Task: estimate the ML-r2SCAN+rVV10 result for Hg₂RuO₄ in I4̄2m, #121.
Answer: cohesive energy with spin-orbit coupling 3.42 eV/atom